Estimated by a model fitted to DFT

monoclinic ZrO2, nearest-neighbour configuration of Co at an interstitial site and In on the Zr sublattice by ML-predicted HSE06 (remark: shallow levels aren't counted) => thermodynamic +2/+1 level above the valence band 1.43 eV
monoclinic HfO2 (space group P21/c), Lu_Hf-P_Hf pair by surrogate HSE06 (remark: shallow levels aren't counted) => -2/-4 level relative to the VBM 5.29 eV
wurtzite GaN, Li on Ga's site next to Zr on Ga's site by ML-estimated HSE06 (remark: shallow levels aren't counted) => E(0/-1) − E_VBM 0.72 eV
HfZrO4 (space group Pc), W occupying one Hf site paired with Re on the Hf sublattice at nearest-neighbour distance, an ordered alloy by surrogate HSE06 (remark: shallow levels aren't counted) => thermodynamic +5/+4 level above the valence band 2.18 eV
cubic Y2O3 (space group Ia-3), Cu_i defect adjacent to Zr on the Y sublattice by estimated HSE06 => binding energy (positive if they attract) (between neutral defects) 1.17 eV
beta-Ga2O3 (space group C2/m), Cl_i defect in the first coordination shell of interstitial N by surrogate HSE06 => binding energy when E_F lies at the host's own trapped hole's level -0.55 eV
zinc-blende gallium(III) antimonide, vanadium hopping between interstitial positions, charge state +1 by ML-DFT-r2SCAN => migration barrier 0.89 eV
zinc-blende GaAs, aluminum replacing a gallium atom next to oxygen on the arsenic site by ML-HSE06 (remark: shallow levels aren't counted) => location of ε(+1/-1) above the valence band edge 0.89 eV